Neural-network predictions for real and hypothetical materials (not simulated directly):

| compound | space group | method | result |
|---|---|---|---|
| Be5Zn7AsP7 | P-4m2 | ML-r2SCAN | high-frequency dielectric constant 10.4 |
| Br9 I3 In4 Rb4 | P-3, No. 147 | ML-r2SCAN | ε∞ (r2SCAN) 3.49 |
| Al4GeSb2Se | I-42m | ML-r²SCAN and r²SCAN+rVV10 | high-frequency dielectric constant 9.8 |
| Al4 Ge1 P2 Se1 | I-4, No. 82 | ML-r2SCAN | ε∞ (r2SCAN) 8.4 |
| La1 Se3 Y1 | Pnma, No. 62 | ML-r2SCAN | ε∞ (r2SCAN) 7.98 |
| potassium difluorodioxoiodate | Pca2_1, No. 29 | ML-HSE06 | high-frequency dielectric constant 2.46 |
| Ba3WN4 | Pnma | ML-r2SCAN | ε∞ (r2SCAN) 5.34 |
| Ag2 Ge1 Te4 Tl2 | Fmm2, No. 42 | ML-r2SCAN | ε∞ (r2SCAN) 13.5 |
| B1 Cu2 In1 Se4 | Pc, No. 7 | ML-r2SCAN | high-frequency dielectric constant 9.4 |
| ordered Mg0.25Zn0.75S | Pmn2_1, No. 31 | ML-r2SCAN | ε∞ (r2SCAN) 4.92 |
| Be2 Cd1 S5 Zn2 | C2, No. 5 | ML-r²SCAN and r²SCAN+rVV10 | high-frequency dielectric constant 5.29 |
| Cs3 Er1 F6 | P2_1/c, No. 14 | ML-r2SCAN | ε∞ (r2SCAN) 2.16 |
| O12 Se1 W3 | R-3, No. 148 | ML-r²SCAN+U | high-frequency dielectric constant 6.22 |
| Ge4 O4 Se6 Si1 | I-4, No. 82 | ML-r2SCAN | ε∞ (r2SCAN) 3.94 |
| P1 Sb1 Sr3 | Pnma, No. 62 | ML-r²SCAN and r²SCAN+rVV10 | high-frequency dielectric constant 7.28 |
| Ba2Sr4BiSb2P | P-1 | ML-r2SCAN | ε∞ (r2SCAN) 7.93 |